cubic MgSe2(100) on a cubic KZnF3(100) substrate by ML-r2SCAN+rVV10 with HSE06 band edges => valence band step from KZnF3 to MgSe2 3.55 eV